Estimates, from a fitted model

Table. ML-estimated thermal conductivity [W/(m K)].
Br0.25Cl0.75B1.92: 11.3
BiNbS4: 1.33
KRb2CeY2Se9: 0.89
RbBaF3: 1.89
SrGe7As10: 1.89
MgTlSb [P4/nmm]: 1.83
Ca4Sb2Te3Pt3S10: 1.13
PdSe1.6Te0.4: 2.61
CeOS: 3.65
SiAg8Se6: 0.247
Fe2GeW: 9.8
Ba2S9P3: 1.39
H5C4O3: 3.60
Nd2Ti3PbO10: 1.30
N3.6P0.4Si3: 34.2
BCl3O12: 2.54